## gillespite-type CaCrSi4O10, evaluated at temperature T = 300 K
ML-r²SCAN+U results
isotopically pure lattice thermal conductivity: 1.78 W/(m K)

## monoclinic MnIn2Se2Te2 in C2, No. 5, evaluated at temperature T = 300 K
ML-r²SCAN+rVV10 results
isotopically pure lattice thermal conductivity: 3.3 W/(m K)

## monoclinic Mg5ZnO6 in C2/m, No. 12, evaluated at temperature T = 300 K
ML-DFT (r2SCAN) results
isotopically pure lattice thermal conductivity: 19.0 W/(m K)

## tetragonal BaNd2ZnO5 in I4/mcm, No. 140
ML-DFT (r2SCAN) results
mean lattice thermal conductivity with one isotope of each element at 300 K by the Boltzmann equation in r2SCAN: 3.03 W/(m K)

## orthorhombic ordered Ba1.5Sr0.5Y2O5 in Cmcm, No. 63, evaluated at temperature T = 300 K
ML-DFT (r2SCAN) results
isotopically pure lattice thermal conductivity: 3.07 W/(m K)

## trigonal ordered Mg0.2Zn0.8Te in P3m1, No. 156, evaluated at temperature T = 300 K
ML-DFT (r2SCAN) results
isotopically pure lattice thermal conductivity: 11.5 W/(m K)

## rhombohedral BiFe(CoSe3)2 in R-3, No. 148, evaluated at temperature T = 300 K
ML-r²SCAN+U results
isotopically pure lattice thermal conductivity: 3.19 W/(m K)

## orthorhombic Mg3CdHg2Te3S3 in Pnma, No. 62, evaluated at temperature T = 300 K
ML-r²SCAN+rVV10 results
isotopically pure lattice thermal conductivity: 0.79 W/(m K)